Predictions of a model fitted to DFT (not calculations)

The (102) surface plane of ScCBr5 (P21/m) was studied in ML-r2SCAN, where its surface energy equals 0.04 J m-2.
monolayer BiOI on Ni(111) was studied in ML-r²SCAN+rVV10 with HSE06 band edges (remark: this method failed a lab check), where its n-type barrier height equals -0.56 eV.